Rough figures, taken from calculations and perturbed at random

formula; system; functional; ε(+1/-1) referenced to the valence band edge [eV]
monoclinic HfO2; Si on Hf's site next to interstitial Li; approximate HSE06; 4.93